Machine-learning estimates, not calculations

[surrogate HSE] baddeleyite-type HfO₂, fluorine at the oxygen position paired with arsenic at the oxygen position: binding energy Eb for As_O⁻ + F_O⁺ ⇌ (As_O–F_O)⁰ (energy released on pairing) = 0.57 eV